SnMgPtO6 (space group P43212) | ML-r2SCAN meta-GGA | gap slope with pressure: 0 meV/GPa
hexagonal Cs2W3O9(SO3) (space group P63, hexagonal) | ML-r2SCAN meta-GGA | gap slope with pressure: 4 meV/GPa